Estimated by a model fitted to DFT

{"formula": "β-Ga2O3", "sg": "C2/m", "case": "fluorine at an oxygen site next to molybdenum at a gallium site", "xc": "ML-estimated HSE06", "remark": "shallow levels aren't counted", "position of the +2/+1 level above the VBM [eV]": 2.58}
{"formula": "ZrO2", "case": "As_Zr bound to a nearest-neighbour Zr vacancy in the -3 charge state, tetragonal", "xc": "ML-r2SCAN", "diffusion barrier [eV]": 3.17}
{"formula": "Cu2O", "sg": "Pn-3m", "case": "interstitial Bi atoms in the +5 charge state, cuprite", "xc": "estimated r2SCAN", "kinetic barrier to long-range diffusion [eV]": 1.32}
{"formula": "diamond cubic Si", "sg": "Fd-3m", "case": "Zn substituting for Si paired with an extra, interstitial Mn atom", "xc": "ML-predicted HSE06", "binding energy of the 0 complex [eV]": 2.01}
{"formula": "cubic Sc2O3", "sg": "Ia-3", "case": "complex of C replacing a Sc atom and a vacancy on the O site", "xc": "surrogate HSE06", "defect-pair binding energy for C_Sc(+1) + v_O(+2) → C_Sc–v_O(+3) [eV]": 0.97}
{"formula": "A-type La2O3", "case": "B_La-V_O complex", "xc": "surrogate HSE06", "remark": "shallow levels aren't counted", "transition level below conduction band (+2/+1) [eV]": 1.37}
{"formula": "Hf0.5Zr0.5O2 in hafnia's polar orthorhombic form, with Hf and Zr in alternate (001) planes", "case": "interstitially diffusing Ca [+2]", "xc": "estimated r2SCAN", "migration barrier [eV]": 2.11}
{"formula": "α-Al2O3", "case": "Be on Al's site next to F on O's site", "xc": "ML-predicted HSE06", "binding energy associated with Be_Al(-1) + F_O(+1) → Be_Al–F_O(0) [eV]": 1.02}
{"formula": "4H-SiC", "sg": "P63mc", "case": "interstitial N atom directly beside the Al_Si substitutional defect", "xc": "surrogate HSE06", "remark": "shallow levels aren't counted", "ε(+2/+1) referenced to the valence band edge [eV]": 0.15}
{"formula": "rhombohedral LaAlO3", "sg": "R-3c", "case": "sodium substituting for aluminum paired with titanium replacing an aluminum atom", "xc": "ML-predicted HSE06", "fixed-charge binding energy (q = +3) [eV]": -0.07}
{"formula": "GeO2", "case": "+5 state of interstitial As atoms, α-quartz", "xc": "estimated r2SCAN", "long-range migration barrier [eV]": 1.48}
{"formula": "diamond", "case": "first-neighbour pair formed by substitutional In on the C site and the V_C defect", "xc": "ML-predicted HSE06", "remark": "shallow levels aren't counted", "-2/-3 thermodynamic level (from VBM) [eV]": 4.32}